Surrogate-model predictions

[ML-DFT-r2SCAN] tetragonal ZrO2 (zirconia) [P4_2/nmc, no. 137], W hopping between interstitial positions, tetragonal, 1+ charge state: migration barrier = 2.07 eV
[surrogate DFT-HSE06] TiO2 [P42/mnm], Ag migration by the interstitial mechanism, rutile, charge +3: migration barrier = 0.76 eV
[ML-estimated DFT-r2SCAN] InP (indium phosphide), Re hopping between interstitial positions, 2+ charge state: migration barrier = 1.18 eV
[estimated DFT-HSE06] cubic Y2O3 (yttrium oxide) [Ia-3, no. 206], migration of the Cl_{O}–V_{O} pair, bixbyite, 3+ charge state: migration barrier = 1.5 eV
[ML-estimated DFT-HSE06] tetragonal SnO (tin monoxide) [P4/nmm, no. 129], Ta hopping between interstitial positions, tetragonal, neutral charge state: migration barrier = 1.14 eV
[surrogate DFT-r2SCAN] Al2O3 [R-3c], Ba migration by the interstitial mechanism, corundum, charge +2: migration barrier = 3.36 eV
[ML-estimated DFT-r2SCAN] ZnO (zinc oxide), migration of the In_{Zn}–V_{Zn} pair, 1- charge state: migration barrier = 1.18 eV
[ML-predicted DFT-r2SCAN] AlAs [F-43m], Nb migration by the vacancy mechanism, zinc-blende, on Al's site, paired with a vacancy of Al, charge -2: migration barrier = 2.05 eV
[ML-DFT-r2SCAN] La2O3 [P-3m1], Cu migration by the interstitial mechanism, hexagonal, charge -1: migration barrier = 0.96 eV
[estimated DFT-r2SCAN] hexagonal Si3N4 (silicon nitride) [P6_3/m, no. 176], Ge hopping between interstitial positions, β-phase, 4+ charge state: migration barrier = 0.47 eV
[ML-DFT-r2SCAN] GeO2 [P42/mnm], Br migration by the interstitial mechanism, rutile, charge +1: migration barrier = 0.64 eV
[estimated DFT-HSE06] cubic SiC (silicon carbide) [F-43m, no. 216], vacancy-mediated vanadium diffusion on the C sublattice, 3C, 2+ charge state: migration barrier = 5.84 eV
[ML-DFT-HSE06] In2O3 [Ia-3], Fe migration by the vacancy mechanism, bixbyite, on In's site, paired with a vacancy of In, charge -2: migration barrier = 2.08 eV
[estimated DFT-r2SCAN] Ge [Fd-3m], Sb migration by the interstitial mechanism, diamond-cubic, charge -1: migration barrier = 0.91 eV
[estimated DFT-r2SCAN] MgO (magnesium oxide), Te hopping between interstitial positions, 2- charge state: migration barrier = 1.72 eV
[ML-DFT-HSE06] monoclinic ordered Hf0.5Zr0.5O2 [Pc, no. 7], S hopping between interstitial positions, ordered ferroelectric, neutral charge state: migration barrier = 0.99 eV